In addition, the ML-estimated band gap of ZnPO3 is 6.7 electronvolts.
In addition, the ML-estimated volume per atom of HoZrAs is 21.7 Å³.
In addition, the ML-estimated band gap of Cu0.611Ag0.039Ga0.615Ge0.375S2 is 2.4 electronvolts.
In addition, the ML-estimated resistivity of CoB2 is 27.0 microhm-centimetres.